Surrogate-model predictions

| Formula | Theory | Remark | W_sep [J/m²] |
|---|---|---|---|
| Ge(111) grown on YAlO3(100) | ML-r²SCAN+rVV10 | - | 1.18 |
| bcc W(100) grown on Nb3Te(110) | ML-r²SCAN+rVV10 | - | 6.09 |
| cubic GaN(100) grown on AlSb(110) | ML-r²SCAN+rVV10 | - | 2.8 |
| I4/mmm WSi2(110) on R-3m Ca2AsI(0001) | ML-r²SCAN+rVV10 | this method failed a lab check: work of separation | 0.59 |
| Ir(111) grown on RbTmO2(0001) | ML-r²SCAN+rVV10 | this method failed a lab check: work of separation | 0.55 |
| P63/mmc Sr(10-10) on Pm-3m FeNi3(111) | ML-r²SCAN+rVV10 | - | 2.29 |
| interface between Y(0001) and Mo2N(100) | ML-r²SCAN+rVV10 | this method has passed no lab check, and failed one on pairs that react | 2.91 |
| CrSBr(001) grown on BaZrO3(110) | ML-r²SCAN+rVV10 | - | 0.3 |